In contrast, FeGe4As4 has an ML-estimated heat conductivity of 4.53 W m⁻¹ K⁻¹.